A fitted model's guesses for possibly hypothetical materials:

With ML-r²SCAN+rVV10, we obtain for CdAl2Se4 (I-4) an isochoric specific heat at 298 K of 0.330 J/(g K).
Calculations on Li2Zn6Fe3Ag9O20 (R-3m) with ML-r²SCAN yield an isochoric specific heat at 298 K of 0.440 J/(g K).
Calculations on AgGaTeS (I2_12_12_1) with ML-r²SCAN+rVV10 yield an isochoric specific heat at 298 K of 0.279 J/(g K).
With ML-r²SCAN, we obtain for Tb3Ta3V6C8 (R-3m) an isochoric specific heat at 298 K of 0.263 J/(g K).